Output of a DFT surrogate for known or invented materials (not first-principles results).

| Formula | Space group | Case | Theory | Remark | Result |
|---|---|---|---|---|---|
| amorphous Sc54Si46 oxynitride with 29% N | - | - | an ML model of a learned potential | - | density (d) 3.30 g/cm3 |
| Ru4Rh3Pt2 | #12 | - | ML-r2SCAN | - | plasma energy 5.88 eV |
| LaPd3Ag2 | Cmmm | (201) surface | ML-r2SCAN | - | work function 3.85 eV |
| ZnN2 | #92 | - | ML-r2SCAN+rVV10 | - | electron band mass 1.40 m₀ |
| amorphous Sn77S13Mg10 oxide | - | - | ML-r2SCAN | a learned potential made the glass | static k value 13.0 |
| K2Cd2HgTe4 | #11 | - | ML-r2SCAN | - | r2SCAN high-frequency relative permittivity 6.47 |
| PbTiO3/BiAl0.75Ga0.25O3 (substrate: NdGaO3(001)) | - | - | an ML model of a dielectric-dependent hybrid + spin-orbit coupling | this method failed a lab check | CBM of BiAl0.75Ga0.25O3 relative to PbTiO3 0.20 eV |
| TiC on In2AsP(110) | - | - | ML-r2SCAN | - | areal energy density of the interface 0.72 J/m^2 |
| Ga10Mo3O24 | #122 | neutral O vacancy, in the oxygen-rich limit | ML-r2SCAN | - | formation enthalpy 3.62 eV |
| Cu3InTe4 | #121 | - | ML-r2SCAN | - | bulk elastic modulus 56 GPa |
| P-43n Ag3PO4(110) on I-42d ZnGeP2(110) | - | - | ML-r2SCAN+rVV10 | this method failed a lab check | work of separation 1.29 J/m^2 |
| SrPd2InZn2 | #164 | - | ML-r2SCAN | - | plasma energy 5.69 eV |
| tetragonal ZnGeAs2(110)/cubic GaAs(100) heterojunction | - | - | ML-r2SCAN+rVV10 with HSE06 band edges | - | VBM of ZnGeAs2 relative to GaAs 0.07 eV |
| Sc2CuAl3 | #194 | - | ML-r2SCAN | - | formation energy from the elements -0.51 eV atom⁻¹ |
| InAs–a-Y0.6Lu0.4O1.5 interface | - | - | ML-r2SCAN with hybrid band edges | a learned potential made the glass; this method failed a lab check | electron barrier height 3.15 eV |
| scandium digermanate (Sc2Ge2O7) | #59 | (201) face | ML-r2SCAN+rVV10 | - | E_surf 1.24 J/m^2 |